formula; space group; method; result
SnTe2O6; Cmmm; ML-r2SCAN+U; predicted direct band gap 3.05 eV
AlGa7As2N6; Cmmm; ML-r2SCAN+rVV10 and r2SCAN; hole polaron effective mass 0.92 m_0